# Machine-learning estimates for known or invented materials (not simulated directly)

With ML-r2SCAN, we obtain for ZnGeTeO6 (P42nm) an optical dielectric constant calculated with r2SCAN of 4.30.